Estimated by a model fitted to DFT

## I4/mmm NbGa3(001) on Pnma Pd3B(001)
ML-r2SCAN+rVV10 results
work of separation W$_{sep}$: 2.94 J m⁻²